Al0.8Ga0.2F3    ML-estimated band gap    10.1 electronvolts
Re: ML-estimated band gap of Na0.96Li0.04InSe2
It's 2.96 eV.
The ML-estimated bandgap of Cd0.3Hg7.2As4Cl6 is usually quoted as 1.22 eV.
ML-estimated forbidden gap [Na3Er3P4S16] = 2.80 electron volts